Estimates, from a fitted model

Columns: ML-estimated melting point [K]; ML-estimated highest phonon frequency [cm⁻¹]
SbBr5 (antimony(V) bromide) (P6_3/mmc, no. 194) = 310 270
MgPSe2Te = 1000 490
CsF2 = 580 470
CrGdN3 = 1800 880
ZnIn2O4 (zinc indate) (Fd-3m, no. 227) = 2100 620
GdO (gadolinium(II) oxide) = 2800 290
LiFeBr4 = 600 330
Al2Mg3O6 = 2100 760